Machine-learning estimates, not calculations

{"compound": "monoclinic HfO2", "system": "Mn on Hf's site next to Sr on Hf's site", "method": "ML-predicted HSE06", "binding energy (positive if they attract) (Fermi level at mid-gap) [eV]": 0}